glassy Ge–Si–As–Te–Se (15 at.% Ge, 8 at.% Si, 37 at.% As, 23 at.% Te and 17 at.% Se) was studied in an ML model of a learned potential, where its mass density (ρ) equals 4.59 g cm⁻³.
amorphous Y57Sc25Sb18 oxide was studied in an ML model of a learned potential, where its mass density (ρ) equals 4.68 g cm⁻³.
Within an ML model of a learned potential, glassy Si0.48Al0.41Sr0.08Y0.03Ox is found to have a mass density (ρ) of 2.71 g cm⁻³.
glassy silicon aluminum titanium oxynitride (Si0.67Al0.25Ti0.08O0.997N0.585) was studied in an ML model of a learned potential, where its mass density (ρ) equals 2.75 g cm⁻³.
glassy As–S (13 at.% As and 87 at.% S) was studied in an ML model of a learned potential, where its mass density (ρ) equals 2.27 g cm⁻³.
glassy silicon lanthanum titanium oxynitride (Si0.51La0.41Ti0.08O1.373N0.281) was studied in an ML model of a learned potential, where its mass density (ρ) equals 4.42 g cm⁻³.
glassy La0.59Si0.41Ox was studied in an ML model of a learned potential, where its mass density (ρ) equals 4.95 g cm⁻³.
glassy lanthanum silicon oxynitride (La0.57Si0.43O0.875N0.56) was studied in an ML model of a learned potential, where its mass density (ρ) equals 5.13 g cm⁻³.
amorphous Ga28As38Te34 was studied in an ML model of a learned potential, where its mass density (ρ) equals 5.03 g cm⁻³.
Within an ML model of a learned potential, glassy Si0.73La0.17Sc0.1Ox is found to have a mass density (ρ) of 3.07 g cm⁻³.
Within an ML model of a learned potential, glassy silicon scandium magnesium oxynitride (Si0.66Sc0.22Mg0.12O1.4N0.247) is found to have a mass density (ρ) of 2.75 g cm⁻³.
Within an ML model of a learned potential, glassy Ga–Si–Sb–Se (18 at.% Ga, 14 at.% Si, 31 at.% Sb and 37 at.% Se) is found to have a mass density (ρ) of 4.83 g cm⁻³.
Within an ML model of a learned potential, amorphous Mg43Si34Al16Ti7 oxide is found to have a mass density (ρ) of 2.74 g cm⁻³.
Within an ML model of a learned potential, glassy Ge–Sb (89 at.% Ge and 11 at.% Sb) is found to have a mass density (ρ) of 5.03 g cm⁻³.
glassy Ge–As–Sb–S (11 at.% Ge, 16 at.% As, 10 at.% Sb and 63 at.% S) was studied in an ML model of a learned potential, where its mass density (ρ) equals 3.08 g cm⁻³.
glassy magnesium yttrium silicon oxynitride (Mg0.48Y0.26Si0.26O1.23N0.107) was studied in an ML model of a learned potential, where its mass density (ρ) equals 3.61 g cm⁻³.
amorphous As18Sb10Te63Se9 was studied in an ML model of a learned potential, where its mass density (ρ) equals 5.61 g cm⁻³.
Within an ML model of a learned potential, glassy Ta0.51Y0.49Ox is found to have a mass density (ρ) of 6.09 g cm⁻³.
glassy La0.7Sr0.19Y0.11Ox was studied in an ML model of a learned potential, where its mass density (ρ) equals 5.35 g cm⁻³.
Within an ML model of a learned potential, glassy As–S (24 at.% As and 76 at.% S) is found to have a mass density (ρ) of 2.56 g cm⁻³.
Within an ML model of a learned potential, amorphous Se71Y29 oxynitride with 5% N is found to have a mass density (ρ) of 4.02 g cm⁻³.
Within an ML model of a learned potential, tantalum silicon titanium oxynitride glass (Si/(Ta+Si+Ti) = 0.33, Ti/(Ta+Si+Ti) = 0.08, N/(N+O) = 0.32) is found to have a mass density (ρ) of 5.74 g cm⁻³.
glassy ScLaAlOx (Sc:La:Al = 42:29:29) was studied in an ML model of a learned potential, where its mass density (ρ) equals 4.50 g cm⁻³.
Within an ML model of a learned potential, glassy Ga–Si–Se (7 at.% Ga, 21 at.% Si and 72 at.% Se) is found to have a mass density (ρ) of 3.49 g cm⁻³.
amorphous Al38Si35Ta27 oxide was studied in an ML model of a learned potential, where its mass density (ρ) equals 3.86 g cm⁻³.
Within an ML model of a learned potential, glassy silicon aluminum yttrium oxynitride (Si0.5Al0.27Y0.23O1.23N0.347) is found to have a mass density (ρ) of 3.34 g cm⁻³.
glassy Ga–Ge–Si–Se (23 at.% Ga, 29 at.% Ge, 11 at.% Si and 37 at.% Se) was studied in an ML model of a learned potential, where its mass density (ρ) equals 4.53 g cm⁻³.
Within an ML model of a learned potential, amorphous Si16S18Se66 is found to have a mass density (ρ) of 3.22 g cm⁻³.
Within an ML model of a learned potential, glassy Ge–Sb–Te (6 at.% Ge, 17 at.% Sb and 77 at.% Te) is found to have a mass density (ρ) of 5.91 g cm⁻³.
glassy La0.51Al0.27Si0.17Sr0.05Ox was studied in an ML model of a learned potential, where its mass density (ρ) equals 4.84 g cm⁻³.
Within an ML model of a learned potential, glassy Al0.47La0.44Si0.09Ox is found to have a mass density (ρ) of 4.58 g cm⁻³.
Within an ML model of a learned potential, amorphous Ge23Sb26S43Se8 is found to have a mass density (ρ) of 4.07 g cm⁻³.